compound; theory; remark; effective work function [eV]
NiTl/a-SiO₂; ML-r2SCAN meta-GGA; "a learned potential made the glass; this method failed a lab check"; 3.8
Cr₃Mo/a-Al₂O₃, with 4.5 O/nm² at the interface; ML-r2SCAN meta-GGA; "a learned potential made the glass; this method failed a lab check"; 4.5